Surrogate-model predictions

crystal	space group	system	functional	remark	result
Ga2O3	C2/m	H migration by the interstitial mechanism, β-phase, charge -1	ML-r2SCAN	-	migration barrier 1 eV
monoclinic HfO2	-	Mg atom occupying a Hf site next to a Na_i interstitial	surrogate HSE06	shallow levels aren't counted	position of the +1/-1 level above the VBM 0.99 eV